Surrogate-model predictions for real and hypothetical materials.

Rb2TmLuSeSO2 (P4/nmm) by ML-DFT-r2SCAN -> vibrational free energy at 1000 K -404 meV atom⁻¹
In3Ag2SnPS10 (Cc) by ML-DFT-r2SCAN -> vibrational free energy at 1000 K -389 meV atom⁻¹
Zr6Ni6Ru (Fd-3m) by ML-DFT-r2SCAN -> vibrational free energy at 1000 K -407 meV atom⁻¹
Ir2O3F (P-1) by ML-DFT-r2SCAN -> vibrational free energy at 1000 K -202 meV atom⁻¹
YAgGe (F-43m) by ML-DFT-r2SCAN -> vibrational free energy at 1000 K -453 meV atom⁻¹
Sr2CoSbO6 (P2_1/m) by ML-r²SCAN+U -> vibrational free energy at 1000 K -254 meV atom⁻¹
BaSrLiAgTe2F2 (P1) by ML-r²SCAN+rVV10 -> vibrational free energy at 1000 K -449 meV atom⁻¹
Cs2Na4Po2Sb3Te (P2_1) by ML-r²SCAN+rVV10 -> vibrational free energy at 1000 K -561 meV atom⁻¹
Tl2MoO6 (Aea2) by ML-DFT-r2SCAN -> vibrational free energy at 1000 K -276 meV atom⁻¹
Pu2Au3Cl5 (Pnma) by ML-r²SCAN+rVV10 -> vibrational free energy at 1000 K -502 meV atom⁻¹
Y3AlIrO3 (Pm) by ML-DFT-r2SCAN -> vibrational free energy at 1000 K -295 meV atom⁻¹
PdHg (P4/mmm) by ML-DFT-r2SCAN -> vibrational free energy at 1000 K -532 meV atom⁻¹